Learned estimates of DFT results for materials that may not exist (not simulated directly):

MgPdTi6S12 [C2/m], (20-1) surface plane; ML-r²SCAN; surface formation energy: 0.37 J/m²
SrGa12 [Ima2], (010) surface plane; ML-r²SCAN; surface formation energy: 0.56 J/m²
BeTe(110) covered by TaNi3; ML-r²SCAN; interfacial energy σ: 1.33 J/m²
ZnAlPS [R3m]; ML-r²SCAN; static εr: 9.3
MgZn2Te3 [Cc], Li_Zn center; ML-r2SCAN+rVV10 with HSE06 band edges (remark: further charges may be stable); (-1/0) CTL above the VBM: 0.11 eV
GeSe [Pnma], F on Se's site; ML-r2SCAN+rVV10 with HSE06 band edges (remark: further charges may be stable); (0/+1) CTL above the VBM: 1.04 eV
junction between β-AlGaO3 and β-(Al0.75Ga0.25)2O3, (−201) orientation, at the in-plane lattice constant of β-In0.25Ga1.75O3; an ML model of a dielectric-dependent hybrid+SOC (remark: this method failed a lab check); VBO (β-AlGaO3 relative to β-Al1.5Ga0.5O3): 0.18 eV
Si(110) covered by EuSi2, with interfacial S; ML-r²SCAN; interfacial energy σ: 0.53 J/m²
amorphous SiO2–HfO2 dielectric stack whose zirconium oxide interlayer contains 10.9×10¹⁴ cations per square centimetre; ML-r²SCAN (remark: a learned potential made the glass; this method failed a lab check; the HfO2 is largely crystalline); change in threshold voltage: -0.091 V
Ac2TeS2 [P-6m2]; ML-HSE; predicted bandgap energy: 2.51 eV
melt-quenched amorphous In-Nb-Si-O (cation ratio In:Nb:Si = 60:30:10); ML-r2SCAN+rVV10 (remark: a learned potential made the glass); gravimetric density: 5.75 g/cm³
LiGeScO4 [I-4], V_Li center; ML-r2SCAN with HSE06 band edges (remark: further charges may be stable); (-1/0) CTL above the VBM: 1.61 eV